Within ML-HSE06 + spin-orbit coupling, In0.5Al0.25Ga0.25As/Hg0.1875Zn0.8125Se0.625Te0.375 on GaP0.1875Sb0.8125(110) (remark: this method failed a lab check) is found to have a conduction band step from In0.5Al0.25Ga0.25As to Hg0.1875Zn0.8125Se0.625Te0.375 of 0.25 eV.
A Ca self-interstitial in calcium silicon nitride (space group P21/c) was studied in ML-r2SCAN with HSE06 band edges (remark: further charges may be stable), where its (+/0) thermodynamic transition level above the valence band edge equals 3.85 eV.
Within an ML model of a dielectric-dependent hybrid + spin-orbit coupling, PbZr0.25Ge0.75O3/BaTiSe3 on PbSnO3(001) (remark: this method failed a lab check) is found to have a valence band step from BaTiSe3 to PbZr0.25Ge0.75O3 of 0.23 eV.
InVCl2F (space group Ima2) was studied in ML-r2SCAN+U, where its E_f equals -1.73 eV atom⁻¹.
Within ML-r2SCAN+rVV10, Cu3Au (111) on top of tetragonal zirconia-structured HfO2 (001) (remark: this method failed a lab check) is found to have a separation work of 0.80 J/m².
Tl (0001) on top of Ta3N5 (110) was studied in ML-r2SCAN+rVV10 (remark: this method failed a lab check), where its separation work equals 0.72 J/m².
CsLiF2 (space group I4/mcm) was studied in ML-HSE06 hybrid DFT, where its estimated VBM–CBM gap equals 8.22 eV.
Within ML-r2SCAN meta-GGA, glassy Al–Sr–O–N (32.2 at.% Al, 10.7 at.% Sr, 53.1 at.% O and 4 at.% N) (remark: a learned potential made the glass) is found to have a formation energy per atom of -3.02 eV atom⁻¹.
Within ML-r2SCAN meta-GGA, (La,Ce)Ox-inserted amorphous SiO2/HfO2 (inserted cations: 75% La, 25% Ce) (remark: a learned potential made the glass; this method failed a lab check; the HfO2 is largely crystalline) is found to have a Vt shift of -0.578 V.
Within ML-r2SCAN+rVV10, glassy AsS (atomic ratio As:S = 61:39) (remark: a learned potential made the glass) is found to have a Young's modulus of 17.7 GPa.
Within ML-HSE06 hybrid DFT, Sr2Au4Sn3Ge (space group P-4m2) is found to have an estimated VBM–CBM gap of 0.00 eV.
Within ML-r2SCAN meta-GGA, lanthanum copper oxytelluride (space group P4/nmm) is found to have an ε_elec from r2SCAN of 7.87.
Within ML-r2SCAN+rVV10, the Ca3Ti2O7 (100)/PbS (100) interface (remark: this method failed a lab check) is found to have an ideal work of separation (W_sep) of 0.80 J/m².
Within ML-HSE06 hybrid DFT, CsLaP4O12 (space group P21) is found to have an ε(0) of 7.0.
Within ML-r2SCAN with HSE06 band edges, Al on Ge's site in GeO2 (space group P3121) (in the growth that favours it most) (remark: further charges may be stable) is found to have a defect formation enthalpy with the Fermi energy at midgap of 1.46 eV.
glassy La–O–N (43.4 at.% La, 39.6 at.% O and 17 at.% N) was studied in ML-r2SCAN meta-GGA (remark: a learned potential made the glass), where its static relative permittivity equals 27.7.
Al2SeTe2 (310) (space group I41md) was studied in ML-r2SCAN+rVV10, where its E_surf equals 0.50 J/m².
Within ML-HSE06 + spin-orbit coupling, the GaSb–In0.6875Al0.125Ga0.1875As heterointerface, (001) orientation, at the in-plane lattice constant of InP (remark: this method failed a lab check) is found to have a conduction band step from GaSb to In0.6875Al0.125Ga0.1875As of -0.83 eV.
Within ML-r2SCAN+rVV10, the NiSi (011)/GeSb2Te4 (0001) interface (remark: this method failed a lab check) is found to have an ideal work of separation (W_sep) of 0.80 J/m².
Within ML-r2SCAN+rVV10 with HSE06 band edges, Fm-3m Pd(111) on P3121 GeO2(10-11) (remark: this method failed a lab check) is found to have an Ec − EF at the interface of 1.82 eV.
VSn2 in contact with ZnTe (110) was studied in ML-r2SCAN with HSE06 band edges (remark: this method failed a lab check), where its Ec − EF at the interface equals 1.30 eV.
Within ML-r2SCAN+rVV10, Ni (001) on top of Al-terminated AlB2 (10−14) (remark: this method failed a lab check) is found to have a separation work of 3.90 J/m².
Within ML-r2SCAN+rVV10 with HSE06 band edges, P6/mmm TiB2(10-12) on P63mc AlN(11-20) (remark: this method failed a lab check) is found to have an Ec − EF at the interface of 2.40 eV.
Within ML-GGA-PBEsol, Y10HfScIr6Os6 (061) (space group Cmmm) is found to have an electron work function of 3.67 eV.